MgPtF<sub>6</sub> [Fm-3m]
functional: ML-hybrid DFT (HSE06)
estimated E<sub>g</sub>: 4.5 eV

Hf2Ru4AlGe3 [P-4m2]
functional: ML-DFT (r2SCAN)
enthalpy of formation: -0.5 eV/atom

MgSnP2 [Pbam], Al on Mg's site
functional: ML-DD-RSH-CAM
remark: further charges may be stable
(+/0) defect level above the top of the valence band: 2.0 eV

amorphous B<sub>77</sub>N<sub>19</sub>Sc<sub>4</sub> (mass density 2.542 g cm⁻³)
functional: ML-r²SCAN+rVV10
remark: a learned potential made the glass
formation energy E<sub>f</sub>: -0.3 eV/atom

Hf<sub>0.9</sub>La<sub>0.1</sub>O<sub>1.95</sub> on top of 1L WS<sub>2</sub>
functional: ML-r²SCAN with hybrid band edges
remark: a learned potential made the glass; this method failed a lab check
ΔE<sub>c</sub> (Hf<sub>0.9</sub>La<sub>0.1</sub>O<sub>1.95</sub> relative to WS<sub>2</sub>): 2.2 eV

BaZr<sub>x</sub>Sn<sub>1−x</sub>O<sub>3</sub> (x = 0.75)/KTaO<sub>3</sub> interface on PbSnO<sub>3</sub>(001)
functional: an ML model of a dielectric-dependent hybrid+SOC
remark: this method failed a lab check
VBO (BaZr<sub>0.75</sub>Sn<sub>0.25</sub>O<sub>3</sub> relative to KTaO<sub>3</sub>): -0.4 eV

CuGaS<sub>2</sub>(110) (I-42d)/SiO<sub>2</sub>(10-11) (P3<sub>2</sub>21) stack, coincidence cell 2
functional: ML-r²SCAN+rVV10
remark: this method failed a lab check
W<sub>sep</sub>: 1.6 J/m²

ordered Mg<sub>0.75</sub>Zn<sub>0.25</sub>Se [P-43m], Al<sub>Zn</sub>
functional: ML-hybrid DFT (HSE06)
remark: further charges may be stable
(+/0) defect level above the top of the valence band: 3.2 eV